ML estimates for materials that may not exist:

Calculations on Sr6MgLi2WO14 (P4) with ML-r2SCAN+U yield an energy of formation of -2.55 eV per atom. Calculations on the YPO4(100)–V(110) interface with ML-r2SCAN+rVV10 with HSE06 band edges yield an electron barrier of 3.11 eV. Calculations on the Si-terminated La2SiO5(010)–Be(0001) interface with ML-r2SCAN+rVV10 with HSE06 band edges yield an electron barrier of 2.43 eV. With an ML model of the study of a defect (r2SCAN, against HSE06's band edges), we obtain for a Mg atom occupying a Sc lattice site (Mg_Sc) in scandium niobate (P2/c) (remark: further charges may be stable) a defect's formation energy in mid-gap, under the growth that favours it of 0.09 eV. Calculations on In0.375Ga0.625As/Al0.125Ga0.875As0.3125Sb0.6875 on InAs(001) with ML-HSE06 + spin-orbit coupling (remark: this method failed a lab check) yield a hole barrier from the first layer into the second of -0.24 eV. Calculations on the tetragonal AgGaSe2(101)/trigonal Cs2PtC2(10-10) heterointerface with ML-r2SCAN+rVV10 with HSE06 band edges yield a valence offset (film less substrate) of -1.54 eV. With ML-r²SCAN, we obtain for a neutral Ga-site vacancy (V_Ga) in gallium monoxide (Pnnm) (Ga-rich) a defect formation energy of 5.25 eV. With ML-r2SCAN+rVV10 with HSE06 band edges, we obtain for Pt(001) on La2SiO5(100) (X1 oxyorthosilicate structure) an electron barrier of 3.54 eV. With ML-r2SCAN+rVV10, we obtain for a TiS2 contact to single-layer Bi2Se3 a unrelaxed work of separation of 0.25 J/m². Calculations on amorphous Ge15S31Te40Se14 with ML-r2SCAN+rVV10 (remark: a learned potential made the glass) yield a density of 4.36 g/cm³. Calculations on the LiTaO3(11−20)–Cr(110) interface with ML-r2SCAN+rVV10 with HSE06 band edges yield an electron barrier of 0.98 eV. With ML-r2SCAN with HSE06 band edges, we obtain for O vacancy in SrNb2O6 (C2/c) (in the growth that favours it most) (remark: further charges may be stable) a formation energy with Fermi level in mid gap of -0.83 eV.